Surrogate-model predictions

According to estimated hybrid DFT (HSE06), the Be_Hf-Si_Hf complex in ferroelectric orthorhombic hafnium oxide (remark: shallow levels aren't counted) has an E_CBM - E(−2/−4) of 0.74 eV. According to ML-estimated hybrid DFT (HSE06), Fe_i migration in rutile titanium dioxide (charge state +4) has a migration barrier of 1.48 eV. According to surrogate hybrid DFT (HSE06), the Au_C-Se_C complex in 4H-silicon carbide (space group #186) has a binding energy for Au_C⁺¹ + Se_C⁺² → (Au_C-Se_C)⁺³ (> 0 is attractive) of -0.41 eV. According to ML-predicted DFT (r2SCAN), C_i migration in wurtzite beryllium oxide (charge state +2) has a migration barrier of 1.83 eV. At the ML-hybrid DFT (HSE06) level, Ru_i migration in orthorhombic disilicon dinitride oxide (charge state +2) shows a migration barrier of 0.82 eV. At the ML-hybrid DFT (HSE06) level, the Ba_Zr-N_i complex in baddeleyite (zirconia) (remark: shallow levels aren't counted) shows an E(−1/−3) - E_VBM of 3.09 eV. At the surrogate hybrid DFT (HSE06) level, the Lu_Ge-Co_i complex in alpha-quartz germanium dioxide (space group #152) shows a binding energy for E_F at midgap (> 0 is attractive) of 1.59 eV. According to ML-estimated hybrid DFT (HSE06), the N_O-Y_Zr complex in HfZrO4 (HZO) (space group #7) (chemically ordered alloy) (remark: shallow levels aren't counted) has an E(+1/0) - E_VBM of 1.97 eV. According to surrogate DFT (r2SCAN), diffusion of the Re_Ge-Vac_Ge complex in diamond-cubic germanium (charge state -2) has a migration barrier of 1.49 eV. At the ML-predicted hybrid DFT (HSE06) level, the Hf_In-P_In complex in cubic indium oxide (remark: shallow levels aren't counted) shows an E_CBM - E(+3/+1) of 0.36 eV. According to ML-predicted hybrid DFT (HSE06), Ti on B's site next to a vacancy of B in cubic BAs (space group F-43m) has a binding energy for neutral defects (> 0 is attractive) of 1.59 eV. At the estimated hybrid DFT (HSE06) level, the Ca_Ga-Cu_i complex in wurtzite gallium nitride shows a binding energy for E_F at the VBM (> 0 is attractive) of 0.91 eV. At the ML-estimated hybrid DFT (HSE06) level, the Fe_Al-K_Al complex in corundum (alumina) shows a binding energy for Fe_Al⁺¹ + K_Al⁰ → (Fe_Al-K_Al)⁺¹ (> 0 is attractive) of 1 eV. According to estimated hybrid DFT (HSE06), the Ca_Mo-Na_i complex in molybdenite (molybdenum disulfide) (space group #194) has a binding energy for Ca_Mo⁻² + Na_i⁺¹ → (Ca_Mo-Na_i)⁻¹ (> 0 is attractive) of 0.91 eV. According to ML-estimated hybrid DFT (HSE06), the B_Si-F_O complex in zircon-type ZrSiO4 has a binding energy for B_Si⁻¹ + F_O⁺¹ → (B_Si-F_O)⁰ (> 0 is attractive) of 1.46 eV. At the estimated hybrid DFT (HSE06) level, the B_Si-Cu_Si complex in α-quartz silica (space group #154) (remark: shallow levels aren't counted) shows an E(−1/−2) - E_VBM of 3.18 eV. According to estimated hybrid DFT (HSE06), the As_Ga-Fe_Ga complex in beta-gallium oxide has a binding energy for As_Ga⁰ + Fe_Ga⁰ → (As_Ga-Fe_Ga)⁰ (> 0 is attractive) of 0.03 eV. According to surrogate hybrid DFT (HSE06), the C_Mg-Ga_Mg complex in rock-salt magnesium oxide has a binding energy for C_Mg⁻¹ + Ga_Mg⁻¹ → (C_Mg-Ga_Mg)⁻² (> 0 is attractive) of 2.5 eV. At the ML-predicted DFT (r2SCAN) level, diffusion of the Sr_Co-Vac_Co complex in hcp cobalt shows a migration barrier of 1.53 eV. At the ML-DFT (r2SCAN) level, diffusion of the Co_C-Vac_C complex in diamond-cubic carbon (charge state -2) shows a migration barrier of 6.39 eV. According to ML-estimated hybrid DFT (HSE06), the F_Se-Na_i complex in zinc-blende ZnSe has a binding energy for neutral defects (> 0 is attractive) of 1.14 eV. According to estimated hybrid DFT (HSE06), As-site Se adjacent to a vanadium interstitial in zinc-blende gallium arsenide has a binding energy for Se_As⁺¹ + vanadium_i⁰ → (Se_As-vanadium_i)⁺¹ (> 0 is attractive) of 0.16 eV. At the ML-hybrid DFT (HSE06) level, the As_N-Vac_Al complex in wurtzite aluminum nitride (space group #186) shows a binding energy for As_N⁰ + Vac_Al⁻¹ → (As_N-Vac_Al)⁻¹ (> 0 is attractive) of 3.72 eV. According to surrogate hybrid DFT (HSE06), the Y_Ca-Mn_i complex in cubic calcium fluoride (remark: shallow levels aren't counted) has an E(+3/+2) - E_VBM of 3.84 eV. At the ML-predicted hybrid DFT (HSE06) level, the Ag_Ga-Vac_O complex in InGaZnO4 (IGZO) (space group #10) (chemically ordered alloy) shows a binding energy for E_F at the CBM (> 0 is attractive) of 1.28 eV. According to estimated DFT (r2SCAN), diffusion of the Se_P-Vac_P complex in zinc-blende gallium phosphide (charge state -2) has a migration barrier of 3.12 eV. At the ML-estimated DFT (r2SCAN) level, S_i migration in zinc-blende aluminum arsenide (charge state +2) shows a migration barrier of 1.19 eV. According to ML-predicted DFT (r2SCAN), diffusion of the B_N-Vac_N complex in WC-type tantalum nitride has a migration barrier of 4.66 eV. At the estimated hybrid DFT (HSE06) level, the Si_Zn-N_i complex in wurtzite zinc oxide (space group #186) (remark: shallow levels aren't counted) shows an E(+2/+1) - E_VBM of 0.41 eV. According to ML-estimated hybrid DFT (HSE06), Mn_i migration in zinc-blende cadmium telluride (charge state +3) has a migration barrier of 0.8 eV. At the estimated hybrid DFT (HSE06) level, the Re_La-Ti_La complex in rhombohedral lanthanum aluminate (space group #167) shows a binding energy for E_F at the CBM (> 0 is attractive) of 0.53 eV. At the ML-predicted hybrid DFT (HSE06) level, the W_B-Y_B complex in cubic boron nitride shows a binding energy for W_B⁺¹ + Y_B⁰ → (W_B-Y_B)⁺¹ (> 0 is attractive) of 0.5 eV.